Estimated by a model fitted to DFT

{"compound": "diamond (carbon)", "system": "In at a substitutional site next to Zn at a substitutional site", "method": "estimated HSE", "remark": "shallow levels aren't counted", "charge-state transition level (0/−) referenced to the VBM [eV]": 2.01}
{"compound": "monoclinic hafnium oxide", "system": "Ni at the Hf position next to Se at the O position", "method": "ML-estimated HSE", "binding energy (neutral defects, isolated defects minus complex) [eV]": 3.19}